# Values estimated by a neural network for real and hypothetical materials (not calculations)

1. LiCuO (I4/mmm), F on O's site: ML-r²SCAN with HSE06 band edges (remark: further charges may be stable) acceptor ionization energy (0/−) 1.52 eV
2. (001) AuTiTe₄ surface (P2₁/m): ML-r²SCAN+rVV10 E_vac − EF 5.00 eV
3. (101̄3) Sr₅Ga₂Al₃Sn surface (P6̄m2): ML-RPBE OH adsorption energy using the revised PBE functional of Hammer, Hansen and Nørskov -1.79 eV
4. Pt4GaGe (P4/mmm): ML-DFT-HSE06 estimated bandgap energy 0.00 eV
5. La-doped Al at 700 K: ML-DFT-r2SCAN ΔG_seg at grain boundaries -1.80 eV
6. VFeO (Pnma): ML-DFT-PBEsol modulus of rigidity (G) 110 GPa
7. β-(InₓGa₁₋ₓ)₂O₃ (x = 0.25)/β-Al₀.₂₅In₀.₅Ga₁.₂₅O₃ heterojunction grown on β-Al₀.₅In₀.₅GaO₃(001): an ML model of a dielectric-dependent hybrid + SOC (remark: this method failed a lab check) VBM of β-In₀.₅Ga₁.₅O₃ relative to β-Al₀.₂₅In₀.₅Ga₁.₂₅O₃ -0.07 eV
8. a-Fe₆₉Zr₈Si₁₇B₆ (at.%): ML-DFT-r2SCAN (remark: a learned potential made the glass) density ρ 6.89 g/cm3
9. NaInP₂S₇ (C2): ML-DFT-r2SCAN electron band mass 1.48 mₑ
10. copper aluminum disulfide (CuAlS₂) (I4̄2d), (102) facet, from the bulk band edges: ML-DFT-HSE06 IP 6.33 eV
11. thallium metaborate (TlBO₂) (P1̄), 300 K: ML-DFT-r2SCAN lattice thermal conductivity κ_pure of isotopically pure material 0.89 W/(m K)
12. non-crystalline TeO₂–SiO₂–ZrO₂ (59 mol% TeO₂, 34 mol% SiO₂, 7 mol% ZrO₂): ML-r²SCAN+rVV10 (remark: a learned potential made the glass) elastic modulus (E) 52.7 GPa
13. non-crystalline SnO₂–Ga₂O₃–B₂O₃ (64.9 mol% SnO₂, 23 mol% Ga₂O₃, 12.2 mol% B₂O₃): ML-r²SCAN+rVV10 (remark: a learned potential made the glass) density ρ 5.60 g/cm3
14. CaGaTaO₅ (C2/c), Ta–Ga exchange defect, charge: 0: ML-DFT-r2SCAN E_f (close antisite pair) 1.65 eV
15. β-Al1.25Ga0.75O3/β-Al1.5In0.25Ga0.25O3 on β-AlIn0.5Ga0.5O3(001): an ML model of a dielectric-dependent hybrid + SOC (remark: this method failed a lab check) VBM of β-Al₁.₂₅Ga₀.₇₅O₃ relative to β-Al₁.₅In₀.₂₅Ga₀.₂₅O₃ 0.12 eV
16. Ba₅Sc₂Bi₅B₃Se₂₀ (Imm2): ML-r²SCAN+rVV10 (remark: without LO-TO splitting) highest-frequency Γ mode without LO–TO splitting 814 cm^-1